Approximate values from a learned model for possibly hypothetical materials.

With ML-r²SCAN, we obtain for BaAg(SO4)2 [C2/m] a shear modulus of 18.6 GPa.
Calculations on ordered Mg0.5Zn1.5Cu [P6/mmm] with ML-r²SCAN yield a shear modulus of 51 GPa.